Estimates, from a fitted model

ML-estimated Debye temperature [kelvin]:
OCu<sub>5</sub>As<sub>3</sub>, 228
Cr0.54Co1.46As (P-62m), 364
Li<sub>0.288</sub>Cu<sub>0.012</sub>TaS<sub>2</sub>, 257
Li<sub>2</sub>PtTi<sub>2</sub>, 297
LiY(Te<sub>2</sub>S<sub>5</sub>)<sub>2</sub>, 205
Sm<sub>2</sub>CdNi<sub>2</sub>, 232
O<sub>4</sub>Bi<sub>3</sub>, 224
CNiZr, 492
Ta<sub>5</sub>Ge<sub>2</sub>Ga (No. 140), 329
YPdRe<sub>4</sub>, 273
RuTaTiLaHo, 195
Ca<sub>3.7</sub>Sr<sub>0.3</sub>Pt<sub>0.948</sub>Mg, 213
Si7Rh3, 515
HfTaNbN<sub>3</sub>, 537
TaIr2Si2, 265
FeBi<sub>4</sub>V, 153
Zn<sub>2</sub>SiSe<sub>1.6</sub>S<sub>2.4</sub>, 290
Na<sub>0.92</sub>Li<sub>0.08</sub>I, 166
CeIn<sub>1.85</sub>Sn<sub>0.15</sub>Pd<sub>3</sub>, 220
Gd<sub>3</sub>PtO<sub>7</sub>, 363
Mg<sub>2</sub>Sb<sub>0.99</sub>Sn<sub>0.01</sub>, 258
TiInPt<sub>2</sub>, 211
CaGe0.5P11.5Os4, 504
Nd<sub>2</sub>P<sub>3</sub>Ag, 315